Properties predicted by machine learning for known or invented materials (not calculations):

- Be₅Au/AlGaN₂(0001) stack: ML-r²SCAN with HSE06 band edges (remark: this method failed a lab check) n-type barrier height 0.51 eV
- P63mc CdSe(0001)A on Fm-3m Rh(111): ML-r²SCAN+rVV10 (remark: this method failed a lab check) work of separation W_sep 1.87 J/m²
- cubic KTaO₃(110)/tetragonal SrHCl(001): ML-r²SCAN+rVV10 (remark: this method failed a lab check) work of separation W_sep 0.52 J/m²
- VNi₃/GaN(101̄0) stack: ML-r²SCAN with HSE06 band edges (remark: this method failed a lab check) n-type barrier height 0.78 eV
- amorphous Sb14Se55Te13S18: ML-r²SCAN+rVV10 (remark: a learned potential made the glass) gravimetric density 4.52 g/cm³
- LaAl₂PPbS₈ (I4̄, no. 82): ML-HSEsol low-frequency dielectric constant 21.4
- ordered Sc₀.₅Al₀.₂₅Ga₀.₂₅N (P1, no. 1): ML-DFT-HSE06 estimated bandgap 3.98 eV
- TiGa₂ (P6/mmm, no. 191): ML-DFT-r2SCAN modulus of elasticity in shear 71 GPa
- amorphous Si-Al-Sr-O-N (cation ratio Si:Al:Sr = 53:39:8, N/(N+O) = 0.18): ML-DFT-r2SCAN (remark: a learned potential made the glass) formation energy per atom (ΔEf) -2.66 eV atom⁻¹
- amorphous In-Ga-Sn-O (cation ratio In:Ga:Sn = 91:5:4): ML-DFT-r2SCAN (remark: a learned potential made the glass) static relative permittivity 15.9
- SrHf₄N₃ (P6₃/mmc, no. 194), V_N× defect, N-rich: ML-DFT-r2SCAN formation energy 3.76 eV
- Er₂Be₂GeO₇ (P1̄, no. 2), Li_Be defect: ML-DFT-HSE06 (remark: further charges may be stable; 4f levels left out) acceptor ionization energy (0/-1) 0.92 eV